{"formula": "Mn3Bi2CaN11", "sg": "No. 201", "xc": "ML-SCAN", "estimated energy gap [eV]": 0.00}